Fe2Pt3Ga in P4/mmm by ML-DFT-r2SCAN => elastic constant C11 369 GPa
Cs3Al2P3 in P2_1/m by ML-r2SCAN+rVV10 and r2SCAN => elastic constant C11 50 GPa
MgCr2Si4O12 in C2 by ML-r2SCAN+U => elastic constant C11 255 GPa
DyAsS4 in I4_1/acd by ML-DFT-r2SCAN => elastic constant C11 72 GPa
Mg5Ag4Sn in P4/mmm by ML-DFT-r2SCAN => elastic constant C11 76 GPa
MnSe5 in Cmcm by ML-r2SCAN+rVV10 => elastic constant C11 69 GPa
Li6Cd2HgGe3Se9S3 in P-1 by ML-r2SCAN+rVV10 => elastic constant C11 55 GPa
La2Ni2P3 in C2/m by ML-DFT-r2SCAN => elastic constant C11 170 GPa
Sr2Cu3InZn4 in R3m by ML-DFT-r2SCAN => elastic constant C11 88 GPa
Ca15Te12WSe3S4 in P-1 by ML-r2SCAN+rVV10 => elastic constant C11 80 GPa
NiSn3Ir4 in I4/m by ML-DFT-r2SCAN => elastic constant C11 279 GPa
Ca4AsPO in I4mm by ML-DFT-r2SCAN => elastic constant C11 133 GPa
Ra2CdTaO6 in Fm-3m by ML-r2SCAN+U => elastic constant C11 196 GPa
Ba2Al2GeRhSe6 in R3m by ML-DFT-r2SCAN => elastic constant C11 77 GPa
Hf2TiRu in P4/mmm by ML-DFT-r2SCAN => elastic constant C11 261 GPa
Y2Ga3Sn2 in C2/m by ML-DFT-r2SCAN => elastic constant C11 114 GPa
Y6NiNb5 in Cmmm by ML-DFT-r2SCAN => elastic constant C11 117 GPa
H2BPO5 in P1 by ML-DFT-r2SCAN => elastic constant C11 113 GPa
Tb3Ti7Si4 in C2/m by ML-DFT-r2SCAN => elastic constant C11 178 GPa
FeTh6Cu in P4/mmm by ML-DFT-r2SCAN => elastic constant C11 102 GPa
InPO3 in P4_1 by ML-r2SCAN+rVV10 => elastic constant C11 46 GPa
Ti6InBi in Amm2 by ML-DFT-r2SCAN => elastic constant C11 172 GPa
Pd3PtZn in C2/c by ML-DFT-r2SCAN => elastic constant C11 271 GPa
Ca5AuAl2 in I4/mcm by ML-DFT-r2SCAN => elastic constant C11 47 GPa
Cu7SeO9 in Pmm2 by ML-DFT-r2SCAN => elastic constant C11 209 GPa
ZrAl8 in I4/mmm by ML-DFT-r2SCAN => elastic constant C11 130 GPa
Y6Mg23Bi in Fm-3m by ML-DFT-r2SCAN => elastic constant C11 59 GPa
Hf2CN in P4/mmm by ML-DFT-r2SCAN => elastic constant C11 534 GPa
Zn5Ag4Sn in P4/mmm by ML-DFT-r2SCAN => elastic constant C11 98 GPa
Zr2GaNiSi4 in Amm2 by ML-DFT-r2SCAN => elastic constant C11 245 GPa
ordered Al0.5Ga1.5CdRh3 in P4/mmm by ML-DFT-r2SCAN => elastic constant C11 299 GPa
ordered ZnTe0.8Se0.2 in P3m1 by ML-r2SCAN+rVV10 and r2SCAN => elastic constant C11 90 GPa